At the ML-r2SCAN level, hexagonal Ta3InC2 (space group No. 194) shows an interband contribution to ε2 at 2 eV of 32.

At the ML-r2SCAN level, VCu5Pd3Pt3Au12 (space group Cm) shows a density ρ of 16 g/cm³.

According to ML-r2SCAN shifted to the HSE06 gap, monoclinic SrBaSi2O6 (space group No. 15) has a long-wavelength limit of the optical refractive index n∞ of 1.6.

According to ML-r2SCAN, hexagonal MgNi2Si (space group No. 194) has a DOS at the Fermi level of 0.50 per eV per atom.

At the ML-r2SCAN level, monoclinic SrYMg10Ga6 (space group No. 11) shows a V/N of 21 Å^3/atom.

At the ML-r2SCAN level, trigonal La2NiPt3Al2 (space group No. 156) shows a DOS at the Fermi level of 0.49 per eV per atom.

According to ML-r2SCAN+rVV10, CsEuAsS3 (space group P21/c) has a separation of the two highest valence bands in the VBM spin channel of 0.00 eV.

According to ML-r2SCAN+rVV10, rhombohedral La2Al2Se (space group No. 166) has a real part of the dielectric function at 633 nm of 1.

At the ML-r2SCAN+rVV10 shifted to the HSE06 gap level, monoclinic C12H8Br2F2O2Mo (space group No. 7) shows a RI at 589 nm of 2.0.

According to ML-r2SCAN, trigonal Rh2Mg5 (space group No. 147) has a real part of the dielectric function at 633 nm of -7.

At the ML-r2SCAN+rVV10 level, AlGe8Sb (space group R3m) shows a ΘD of 348 K.

At the ML-r2SCAN level, trigonal Ti8Nb7B9N6 (space group No. 158) shows an interband contribution to ε2 at 1.25 eV of 30.